Surrogate-model predictions

formula; space group; case; theory; remark; result
wurtzite GaN; -; Mn interstitial defect neighboring a substitutional Mg impurity at the Ga site (Mn_i–Mg_Ga); estimated hybrid DFT (HSE06); shallow levels aren't counted; trap level E_t − E_v (0/+1) 2.21 eV
quartz (SiO2); P3221, no. 154; F interstitial defect neighboring a Cr interstitial defect (F_i–Cr_i); ML-predicted hybrid DFT (HSE06); shallow levels aren't counted; trap depth E_c − E_t (-1/0) 1.84 eV
2H-WS2; P63/mmc; Cl on S's site next to Ga on W's site; surrogate hybrid DFT (HSE06); -; binding energy (energy released on pairing) for p-type limit, E_F = E_v 0.99 eV
wurtzite ZnO; -; substitutional Lu impurity at the Zn site neighboring a substitutional Fe impurity at the Zn site (Lu_Zn–Fe_Zn); surrogate hybrid DFT (HSE06); -; binding energy (energy released on pairing) for (Fe_Zn-Lu_Zn)•• formed from Fe_Zn• + Lu_Zn• -0.35 eV
3C-SiC; F-43m, no. 216; diffusion of the Au_Si-Vac_Si complex, 1+ charge state; ML-estimated hybrid DFT (HSE06); -; migration barrier 4.58 eV
wurtzite AlN; -; substitutional Si impurity at the N site neighboring a substitutional Si impurity at the Al site (Si_N–Si_Al); ML-estimated hybrid DFT (HSE06); shallow levels aren't counted; trap level E_t − E_v (+1/+2) 1.59 eV
HfO2; Pca21; As on Hf's site next to interstitial C; surrogate hybrid DFT (HSE06); shallow levels aren't counted; trap level E_t − E_v (+3/+5) 2.19 eV
beta-Si3N4; -; substitutional Zn impurity at the Si site neighboring a substitutional Ti impurity at the Si site (Zn_Si–Ti_Si); ML-estimated hybrid DFT (HSE06); -; binding energy (energy released on pairing) for (Ti_Si-Zn_Si)′′ formed from Ti_Si× + Zn_Si′′ 0.24 eV
hexagonal La2O3; P-3m1, no. 164; La vacancy defect neighboring a substitutional Fe impurity at the La site (Vac_La–Fe_La); ML-hybrid DFT (HSE06); -; binding energy (energy released on pairing) for (Fe_La-Vac_La)× formed from Fe_La× + Vac_La× 0.62 eV
CaF2; Fm-3m, no. 225; substitutional Cl impurity at the F site neighboring a substitutional Al impurity at the Ca site (Cl_F–Al_Ca); surrogate hybrid DFT (HSE06); shallow levels aren't counted; trap level E_t − E_v (+3/+4) 0.02 eV
monoclinic ZrO2; -; substitutional Ti impurity at the Zr site neighboring a substitutional Ti impurity at the Zr site (Ti_Zr–Ti_Zr); ML-estimated hybrid DFT (HSE06); shallow levels aren't counted; trap level E_t − E_v (-2/-1) 3.96 eV
diamond-cubic Ge; Fd-3m; Bi on Ge's site next to a vacancy of Ge; surrogate hybrid DFT (HSE06); -; binding energy (energy released on pairing) for (Bi_Ge-Vac_Ge)′′ formed from Bi_Ge• + Vac_Ge′′′ 1.64 eV